We used a machine-learned model to estimate what the named method would give for every value below; these are not calculations or measurements. Some random noise has been added.

Using ML-estimated HSE06, we find that the defect binding energy (pair and separate parts all uncharged, positive means bound) for a defect pair in cuprite Cu2O with one Sb atom in place of a host O atom next to the Zr interstitial is 2.5 eV.
If ML-estimated HSE06 is used for As on the O sublattice and interstitial Nb in adjacent positions in the monoclinic ZrO2 lattice, the resulting pairing energy (isolated neutral defects minus neutral pair, positive if bound) is 3.33 eV.
Result for substitutional As on the La site and substitutional F on the O site in adjacent positions in the hexagonal La2O3 lattice, ML-estimated HSE06 level, pair binding energy (energy of the isolated neutral defects minus that of the neutral pair): about 0.81 eV.
In this work, the pairwise binding energy for ZnS (F-43m) containing Bi on the S sublattice and the H-on-S substitution as nearest neighbours (remark: all defects neutral) at the ML-estimated HSE06 level is 1.07 eV.
The predicted pair binding energy (energy of the isolated neutral defects minus that of the neutral pair) for a complex of a single Se atom replacing Sb and one Zr atom in an interstitial position at nearest-neighbour separation in zinc-blende GaSb, using ML-estimated HSE06, is 0.3 eV.
For the pairwise binding energy for Br occupying one O site with one Al atom in place of a host Hf atom as its nearest neighbour in polar orthorhombic HfO2 (remark: all defects neutral), the ML-estimated HSE06 value is 5.8 eV.
Density functional theory with ML-estimated HSE06 puts the binding energy (energy released when two neutral defects form a neutral pair) for a single Ga vacancy immediately neighbouring substitutional Mo on the Ga site in GaP at 0.8 eV.
Applied to substitutional Ta on the Zn site paired with one Sc atom in an interstitial position at nearest-neighbour distance in zinc-blende ZnTe, ML-estimated HSE06 gives the defect-pair binding energy (all species neutral, positive for attraction) as 0.94 eV.
For the nearest-neighbour configuration of interstitial vanadium and Ta on the Ga sublattice in wurtzite GaN, we find the ML-estimated HSE06 pair binding strength (energy by which the neutral pair lies below its separate neutral constituents) to be 0.99 eV.
Method: ML-estimated HSE06; property: association energy (energy released on pairing, with all species neutral); structure: a defect pair in bulk 2H-WSe2 with the Cd_W substitutional defect next to the W monovacancy; value: 0.41 eV.
For the association energy (energy released on pairing, with all species neutral) for a complex of an extra Sc atom between lattice sites and an interstitial Pd atom at nearest-neighbour separation in ZnO (P63mc), the ML-estimated HSE06 value is 1.92 eV.
The predicted neutral binding energy (referenced to the two isolated neutral defects, positive if pairing is favoured) for La occupying one In site as a nearest neighbour of a single Co interstitial in zinc-blende InP, using ML-estimated HSE06, is 0.7 eV.
The ML-estimated HSE06 neutral complex binding energy for an extra Mo atom between lattice sites and the Ag-on-Zn substitution on neighbouring sites in zinc-blende ZnTe is 2.12 eV.
For reference, the ML-estimated HSE06 neutral-state binding energy for one Na atom in an interstitial position and substitutional La on the Zn site on neighbouring sites in zinc-blende ZnS is 0.45 eV.
According to ML-estimated HSE06, the pair binding energy for a defect pair in β-Ga2O3 with As on the O sublattice next to an interstitial F atom (remark: all defects neutral) equals about 1.3 eV.
With exchange and correlation described by ML-estimated HSE06, the binding energy (separated minus paired, all defects neutral) for a pair of adjacent defects in anatase TiO2 comprising a single Ta atom replacing Ti and a single Mn atom replacing Ti is 2.6 eV.
The predicted neutral binding energy (referenced to the two isolated neutral defects, positive if pairing is favoured) for Cu2O (Pn-3m) with one Sb atom in place of a host O atom sitting right next to Sr on the Cu sublattice, using ML-estimated HSE06, is 0.27 eV.
[ML-estimated HSE06] The neutral-pair binding energy (positive when the pair is more stable than its separate neutral parts) for the 1NN complex of Sr at a site normally held by Zn with a single Nb interstitial in ZnSe (F-43m) is 0.6 eV.
